crystal; space group; theory; result
Li2PdH3; Immm; ML-r2SCAN; minimum plasma energy ħω_p 1.65 eV
hexagonal VNi₆Pt; P6̄m2; ML-r2SCAN; bulk/shear modulus ratio 2.79
tetragonal ScIn(PO₄)₂; I4̄m2; ML-r2SCAN; ZPVE 91 meV per atom
Y18Te5As12S25; I4/mcm; ML-r2SCAN; density of states at the Fermi level 0.078 per eV per atom